Estimates from a network trained on simulations for materials that may not exist (not calculations):

Within ML-HSE06 + spin-orbit coupling, an AlGaAs (Al fraction 0.1875)/In<sub>0.0625</sub>Al<sub>0.875</sub>Ga<sub>0.0625</sub>P heterostructure on GaAs(001) (remark: this method failed a lab check) is found to have a valence band offset (Al<sub>0.1875</sub>Ga<sub>0.8125</sub>As relative to In<sub>0.0625</sub>Al<sub>0.875</sub>Ga<sub>0.0625</sub>P) of 0.74 eV.
Within ML-HSE06 + spin-orbit coupling, a HgZnS (Hg fraction 0.375)/SiSn (Sn fraction 0.0625) heterostructure on InP(001) (remark: this method failed a lab check) is found to have a valence band offset (Hg<sub>0.375</sub>Zn<sub>0.625</sub>S relative to Si<sub>0.9375</sub>Sn<sub>0.0625</sub>) of -0.91 eV.
Within ML-HSE06 + spin-orbit coupling, an In<sub>0.625</sub>Ga<sub>0.375</sub>As<sub>0.875</sub>Sb<sub>0.125</sub>/InAlAs (In fraction 0.375) heterostructure on In<sub>0.9375</sub>Ga<sub>0.0625</sub>P(001) (remark: this method failed a lab check) is found to have a valence band offset (In<sub>0.625</sub>Ga<sub>0.375</sub>As<sub>0.875</sub>Sb<sub>0.125</sub> relative to In<sub>0.375</sub>Al<sub>0.625</sub>As) of 0.54 eV.
an AlSb/GaAs heterostructure on In<sub>0.125</sub>Al<sub>0.875</sub>As(001) was studied in ML-HSE06 + spin-orbit coupling (remark: this method failed a lab check), where its valence band offset (AlSb relative to GaAs) equals 0.56 eV.
Within ML-HSE06 + spin-orbit coupling, In0.5Ga0.5As/In0.875Al0.125As on GaSb(001) (remark: this method failed a lab check) is found to have a valence band offset (In<sub>0.5</sub>Ga<sub>0.5</sub>As relative to In<sub>0.875</sub>Al<sub>0.125</sub>As) of 0.19 eV.
Within ML-HSE06 + spin-orbit coupling, a MgSSe (Se fraction 0.1875)/In<sub>0.3125</sub>Al<sub>0.6875</sub>As<sub>0.3125</sub>P<sub>0.6875</sub> heterostructure on GaAs(001) (remark: this method failed a lab check) is found to have a valence band offset (MgS<sub>0.8125</sub>Se<sub>0.1875</sub> relative to In<sub>0.3125</sub>Al<sub>0.6875</sub>As<sub>0.3125</sub>P<sub>0.6875</sub>) of -1.79 eV.
an Al<sub>0.5625</sub>Ga<sub>0.4375</sub>As<sub>0.4375</sub>Sb<sub>0.5625</sub>/CdSe heterostructure on InAs<sub>0.75</sub>P<sub>0.25</sub>(001) was studied in ML-HSE06 + spin-orbit coupling (remark: this method failed a lab check), where its valence band offset (Al<sub>0.5625</sub>Ga<sub>0.4375</sub>As<sub>0.4375</sub>Sb<sub>0.5625</sub> relative to CdSe) equals 1.08 eV.
an In<sub>0.9375</sub>Al<sub>0.0625</sub>As<sub>0.9375</sub>Sb<sub>0.0625</sub>/AlAsSb (Sb fraction 0.875) heterostructure on InAs(001) was studied in ML-HSE06 + spin-orbit coupling (remark: this method failed a lab check), where its valence band offset (In<sub>0.9375</sub>Al<sub>0.0625</sub>As<sub>0.9375</sub>Sb<sub>0.0625</sub> relative to AlAs<sub>0.125</sub>Sb<sub>0.875</sub>) equals -0.10 eV.
Within ML-HSE06 + spin-orbit coupling, an AlSb/ZnMgTe (Zn fraction 0.1875) heterostructure on AlSb(110) (remark: this method failed a lab check) is found to have a valence band offset (AlSb relative to Zn<sub>0.1875</sub>Mg<sub>0.8125</sub>Te) of 1.02 eV.
a GaAs/Al<sub>0.5</sub>Ga<sub>0.5</sub>As<sub>0.4375</sub>Sb<sub>0.5625</sub> heterostructure on GaAs(001) was studied in ML-HSE06 + spin-orbit coupling (remark: this method failed a lab check), where its valence band offset (GaAs relative to Al<sub>0.5</sub>Ga<sub>0.5</sub>As<sub>0.4375</sub>Sb<sub>0.5625</sub>) equals -0.52 eV.
a ZnCdSe (Zn fraction 0.1875)/InAlP (In fraction 0.8125) heterostructure on GaSb(001) was studied in ML-HSE06 + spin-orbit coupling (remark: this method failed a lab check), where its valence band offset (Zn<sub>0.1875</sub>Cd<sub>0.8125</sub>Se relative to In<sub>0.8125</sub>Al<sub>0.1875</sub>P) equals -0.45 eV.
Within ML-HSE06 + spin-orbit coupling, an AlSb/GaAsSb (Sb fraction 0.9375) heterostructure on In<sub>0.6875</sub>Al<sub>0.3125</sub>As(001) (remark: this method failed a lab check) is found to have a valence band offset (AlSb relative to GaAs<sub>0.0625</sub>Sb<sub>0.9375</sub>) of -0.41 eV.
Within ML-HSE06 + spin-orbit coupling, an In<sub>0.625</sub>Al<sub>0.375</sub>As<sub>0.6875</sub>P<sub>0.3125</sub>/AlAs heterostructure on InP(001) (remark: this method failed a lab check) is found to have a valence band offset (In<sub>0.625</sub>Al<sub>0.375</sub>As<sub>0.6875</sub>P<sub>0.3125</sub> relative to AlAs) of 0.08 eV.
an AlAsSb (Sb fraction 0.75)/In<sub>0.1875</sub>Al<sub>0.5625</sub>Ga<sub>0.25</sub>As<sub>0.4375</sub>Sb<sub>0.5625</sub> heterostructure on InAs(110) was studied in ML-HSE06 + spin-orbit coupling (remark: this method failed a lab check), where its valence band offset (AlAs<sub>0.25</sub>Sb<sub>0.75</sub> relative to In<sub>0.1875</sub>Al<sub>0.5625</sub>Ga<sub>0.25</sub>As<sub>0.4375</sub>Sb<sub>0.5625</sub>) equals -0.10 eV.
Within ML-HSE06 + spin-orbit coupling, a GaAsSb (Sb fraction 0.9375)/AlGaAs (Al fraction 0.5625) heterostructure on GaAs(001) (remark: this method failed a lab check) is found to have a valence band offset (GaAs<sub>0.0625</sub>Sb<sub>0.9375</sub> relative to Al<sub>0.5625</sub>Ga<sub>0.4375</sub>As) of 1.45 eV.
Within ML-HSE06 + spin-orbit coupling, a CdMgS (Cd fraction 0.625)/ZnSeTe (Te fraction 0.3125) heterostructure on GaAs(001) (remark: this method failed a lab check) is found to have a valence band offset (Cd<sub>0.625</sub>Mg<sub>0.375</sub>S relative to ZnSe<sub>0.6875</sub>Te<sub>0.3125</sub>) of -1.45 eV.
an InGaP (In fraction 0.6875)/AlP heterostructure on AlAs<sub>0.4375</sub>P<sub>0.5625</sub>(001) was studied in ML-HSE06 + spin-orbit coupling (remark: this method failed a lab check), where its valence band offset (In<sub>0.6875</sub>Ga<sub>0.3125</sub>P relative to AlP) equals 0.68 eV.
Within ML-HSE06 + spin-orbit coupling, an InGaP (In fraction 0.625)/CdMgS (Cd fraction 0.125) heterostructure on GaAs(001) (remark: this method failed a lab check) is found to have a valence band offset (In<sub>0.625</sub>Ga<sub>0.375</sub>P relative to Cd<sub>0.125</sub>Mg<sub>0.875</sub>S) of 1.91 eV.
Cd0.4375Mg0.5625S0.9375Se0.0625/Zn0.5Cd0.5Se on In0.25Ga0.75As(110) was studied in ML-HSE06 + spin-orbit coupling (remark: this method failed a lab check), where its valence band offset (Cd<sub>0.4375</sub>Mg<sub>0.5625</sub>S<sub>0.9375</sub>Se<sub>0.0625</sub> relative to Zn<sub>0.5</sub>Cd<sub>0.5</sub>Se) equals -1.04 eV.
Within ML-HSE06 + spin-orbit coupling, a GaAsSb (Sb fraction 0.375)/AlAsP (P fraction 0.5) heterostructure on GaAs(001) (remark: this method failed a lab check) is found to have a valence band offset (GaAs<sub>0.625</sub>Sb<sub>0.375</sub> relative to AlAs<sub>0.5</sub>P<sub>0.5</sub>) of 1.32 eV.
Within ML-HSE06 + spin-orbit coupling, a CdSTe (Te fraction 0.25)/InGaAs (In fraction 0.5) heterostructure on InAs<sub>0.1875</sub>P<sub>0.8125</sub>(001) (remark: this method failed a lab check) is found to have a valence band offset (CdS<sub>0.75</sub>Te<sub>0.25</sub> relative to In<sub>0.5</sub>Ga<sub>0.5</sub>As) of -0.65 eV.
an In<sub>0.125</sub>Al<sub>0.0625</sub>Ga<sub>0.8125</sub>As<sub>0.75</sub>Sb<sub>0.25</sub>/InAlAs (In fraction 0.25) heterostructure on In<sub>0.375</sub>Ga<sub>0.625</sub>As(110) was studied in ML-HSE06 + spin-orbit coupling (remark: this method failed a lab check), where its valence band offset (In<sub>0.125</sub>Al<sub>0.0625</sub>Ga<sub>0.8125</sub>As<sub>0.75</sub>Sb<sub>0.25</sub> relative to In<sub>0.25</sub>Al<sub>0.75</sub>As) equals 0.62 eV.
an Al<sub>0.1875</sub>Ga<sub>0.8125</sub>P<sub>0.5625</sub>Sb<sub>0.4375</sub>/InAlAs (In fraction 0.0625) heterostructure on InP(001) was studied in ML-HSE06 + spin-orbit coupling (remark: this method failed a lab check), where its valence band offset (Al<sub>0.1875</sub>Ga<sub>0.8125</sub>P<sub>0.5625</sub>Sb<sub>0.4375</sub> relative to In<sub>0.0625</sub>Al<sub>0.9375</sub>As) equals 0.61 eV.
Within ML-HSE06 + spin-orbit coupling, a GaP/In<sub>0.3125</sub>Al<sub>0.6875</sub>As<sub>0.3125</sub>P<sub>0.6875</sub> heterostructure on AlAs<sub>0.4375</sub>P<sub>0.5625</sub>(110) (remark: this method failed a lab check) is found to have a valence band offset (GaP relative to In<sub>0.3125</sub>Al<sub>0.6875</sub>As<sub>0.3125</sub>P<sub>0.6875</sub>) of 0.13 eV.
In0.375Ga0.625As/In0.6875Al0.3125P on GaAs(110) was studied in ML-HSE06 + spin-orbit coupling (remark: this method failed a lab check), where its valence band offset (In<sub>0.375</sub>Ga<sub>0.625</sub>As relative to In<sub>0.6875</sub>Al<sub>0.3125</sub>P) equals 0.70 eV.
Within ML-HSE06 + spin-orbit coupling, a ZnSeTe (Te fraction 0.5625)/MgSSe (Se fraction 0.75) heterostructure on InP(001) (remark: this method failed a lab check) is found to have a valence band offset (ZnSe<sub>0.4375</sub>Te<sub>0.5625</sub> relative to MgS<sub>0.25</sub>Se<sub>0.75</sub>) of 1.63 eV.
an AlGaAs (Al fraction 0.4375)/In<sub>0.0625</sub>Ga<sub>0.9375</sub>As<sub>0.625</sub>Sb<sub>0.375</sub> heterostructure on In<sub>0.25</sub>Al<sub>0.75</sub>P(001) was studied in ML-HSE06 + spin-orbit coupling (remark: this method failed a lab check), where its valence band offset (Al<sub>0.4375</sub>Ga<sub>0.5625</sub>As relative to In<sub>0.0625</sub>Ga<sub>0.9375</sub>As<sub>0.625</sub>Sb<sub>0.375</sub>) equals -0.87 eV.
an InAsSb (Sb fraction 0.125)/InAlAs (In fraction 0.8125) heterostructure on InAs(110) was studied in ML-HSE06 + spin-orbit coupling (remark: this method failed a lab check), where its valence band offset (InAs<sub>0.875</sub>Sb<sub>0.125</sub> relative to In<sub>0.8125</sub>Al<sub>0.1875</sub>As) equals 0.24 eV.
Within ML-HSE06 + spin-orbit coupling, a MgSTe (Te fraction 0.5)/Zn<sub>0.5</sub>Cd<sub>0.5</sub>Se<sub>0.5625</sub>Te<sub>0.4375</sub> heterostructure on GaSb(001) (remark: this method failed a lab check) is found to have a valence band offset (MgS<sub>0.5</sub>Te<sub>0.5</sub> relative to Zn<sub>0.5</sub>Cd<sub>0.5</sub>Se<sub>0.5625</sub>Te<sub>0.4375</sub>) of -0.54 eV.
a Si<sub>0.0625</sub>Ge<sub>0.875</sub>Sn<sub>0.0625</sub>/In<sub>0.125</sub>Al<sub>0.375</sub>Ga<sub>0.5</sub>As heterostructure on Si(001) was studied in ML-HSE06 + spin-orbit coupling (remark: this method failed a lab check), where its valence band offset (Si<sub>0.0625</sub>Ge<sub>0.875</sub>Sn<sub>0.0625</sub> relative to In<sub>0.125</sub>Al<sub>0.375</sub>Ga<sub>0.5</sub>As) equals 0.83 eV.
a Si<sub>0.25</sub>Ge<sub>0.6875</sub>Sn<sub>0.0625</sub>/SiGe (Ge fraction 0.03125) heterostructure on Ge(001) was studied in ML-HSE06 + spin-orbit coupling (remark: this method failed a lab check), where its valence band offset (Si<sub>0.25</sub>Ge<sub>0.6875</sub>Sn<sub>0.0625</sub> relative to Si<sub>0.96875</sub>Ge<sub>0.03125</sub>) equals 0.39 eV.
an In<sub>0.4375</sub>Ga<sub>0.5625</sub>As<sub>0.3125</sub>P<sub>0.6875</sub>/Si<sub>0.09375</sub>Ge<sub>0.78125</sub>Sn<sub>0.125</sub> heterostructure on Si<sub>0.125</sub>Ge<sub>0.875</sub>(001) was studied in ML-HSE06 + spin-orbit coupling (remark: this method failed a lab check), where its valence band offset (In<sub>0.4375</sub>Ga<sub>0.5625</sub>As<sub>0.3125</sub>P<sub>0.6875</sub> relative to Si<sub>0.09375</sub>Ge<sub>0.78125</sub>Sn<sub>0.125</sub>) equals -0.96 eV.